Machine-learning estimates, not calculations

zinc-blende GaSb [F-43m], interstitial Na next to Cd at a site normally held by Ga / ML-HSE06 / fixed-charge binding energy (q = 0): 0.35 eV
AlN, Cl(N) diffusing via V(N) in charge state +3, wurtzite / ML-predicted HSE06 / migration barrier: 4.63 eV